Al2 Zn3 Zr1(10-14) (space group No. 194) by ML-r²SCAN => WF 4.23 eV
LaGaO$_{3}$ (120) (orthorhombic perovskite structure) with a W (110) overlayer by ML-r2SCAN+rVV10 (remark: this method failed a lab check) => ideal work of separation (W$_{sep}$) 2.12 J/m2
Se2 W1 (space group No. 160), W–Se antisite pair, charge: 0 by ML-r2SCAN+rVV10 => antisite pair formation energy (nearby sites) 9.60 eV
Si0.59375Ge0.28125Sn0.125/Si0.15625Ge0.84375 on Ge(001) by ML-HSE06 + SOC (remark: this method failed a lab check) => ΔE$_{c}$ (Si$_{0.15625}$Ge$_{0.84375}$ relative to Si$_{0.59375}$Ge$_{0.28125}$Sn$_{0.125}$) 0.27 eV
Ag3 Ta1 (space group No. 2) by ML-r²SCAN => electrical resistivity at 300 K 14.0 μΩ cm
Ba2 Ir1 Si1 (space group No. 146) by ML-r²SCAN => predicted energy gap 0.00 eV
NaNbO$_{3}$/LaScO$_{3}$ heterojunction, (001) orientation, at the in-plane lattice constant of KTaO$_{3}$ by an ML model of a dielectric-dependent hybrid + SOC (remark: this method failed a lab check) => ΔE$_{v}$ (NaNbO$_{3}$ relative to LaScO$_{3}$) 0.08 eV
cubic ZnS (110) grown on cubic Ge (110) by ML-r2SCAN+rVV10 (remark: this method failed a lab check) => separation work 1.41 J/m2
In6 K1 Se12 Tl5 (space group No. 125) by ML-r2SCAN+rVV10 => predicted energy gap 1.19 eV
Ag3 Sb7 Sr3 (space group No. 229) by ML-r2SCAN+rVV10 => G-modulus 18.0 GPa
Bi1 O4 Ta1(011) (space group No. 13), from the bulk band edges by ML-r²SCAN => ionization energy 5.56 eV
Co2 Gd3 Pb3 (space group No. 63) by ML-r²SCAN => G-modulus 36.3 GPa
S2 Sc1 Tl1 (space group No. 166) by ML-HSE06+D3 => predicted energy gap 1.43 eV
sodalite-type Mg$_{4}$P$_{6}$N$_{12}$S, C on the N site, Δμ at the growth limit of lowest defect ΔH$_{f}$ by ML-r2SCAN with HSE06 band edges (remark: further charges may be stable) => E$_{form}$ (E$_{F}$ at midgap) 1.90 eV
amorphous Zr–As–S (84 at.% Zr, 6 at.% As and 10 at.% S) by ML-r2SCAN+rVV10 (remark: a learned potential made the glass) => per-atom formation energy -0.45 eV per atom
Ru in Rh at 650 K by ML-r²SCAN => free energy of grain boundary segregation -0.10 eV
Al1 P2 Pr1 S6 (space group No. 163) by ML-HSE06+D3 => formation energy per atom -0.97 eV per atom
Cr2 Cu3 Ga4 Sc2 Tc1 (space group No. 123) by ML-r²SCAN => bulk elastic modulus 116 GPa
Ge2SiSe3 (space group Cc), Si on Ge's site, in the growth that favours it most by ML-r2SCAN+rVV10 with HSE06 band edges (remark: further charges may be stable) => E$_{form}$ (E$_{F}$ at midgap) 1.14 eV
Ir3 Ni1 Zn3 (space group No. 189) by ML-r²SCAN => predicted energy gap 0.00 eV
NbPt$_{2}$–β-Ga$_{2}$O$_{3}$ (-201) interface by ML-r2SCAN with HSE06 band edges (remark: this method failed a lab check) => Φ$_{Bn}$ 0.21 eV
HgCu3O4 (space group Pmn21), Li on Hg's site by an ML model of the study of a defect (r2SCAN, against HSE06's band edges) (remark: further charges may be stable) => formation energy of the defect with the Fermi level at mid-gap, under growth conditions that favour it 0.63 eV
Ti$_{2}$N (111) (anti-rutile structure) with a RuAl (110) overlayer by ML-r2SCAN+rVV10 (remark: this method failed a lab check) => ideal work of separation (W$_{sep}$) 3.58 J/m2
Hg1 Mg4 Zr1(311) (space group No. 216) by ML-r²SCAN => γ$_{surf}$ 0.98 J/m2